formula & space group & method & remark & result \\
\hline
Sc$_{5}$HfIn$_{3}$ & No. 193 & ML-r²SCAN & - & solar absorptance at zero transmittance 46.2 % \\
U$_{21}$Ba$_{14}$YN$_{6}$ & No. 12 & ML-r²SCAN & - & D$_{calc}$ 8.61 g/cm^3 \\
TlLaSnCl$_{6}$ & No. 163 & ML-r²SCAN+rVV10 & - & effective mass of conduction electrons within the a–b plane 19.1 m0 \\
Hf$_{2}$FeSnPt$_{2}$Cu$_{2}$ & No. 115 & ML-r²SCAN & - & spin polarization P at the Fermi energy -3 % \\
Cs$_{2}$Cr$_{2}$FeNiF$_{12}$ & No. 9 & ML-HSE & - & refractive index 1.540 \\
FeSiO$_{4}$ & No. 12 & ML-r²SCAN+U & - & magnetic energy difference ΔE = E$_{other}$ − E$_{FM}$ (lowest-energy other order) -26 meV per magnetic atom \\
TiSn2Al & I-4m2 & ML-r²SCAN & - & reflectance (λ = 650 nm) 56.6 % \\
zinc diphosphide (ZnP$_{2}$) & No. 194 & ML-r²SCAN+rVV10 & probably metallic, and in good metals electrons carry most of the heat & κ$_{L}$,min 0.94 W/(m·K) \\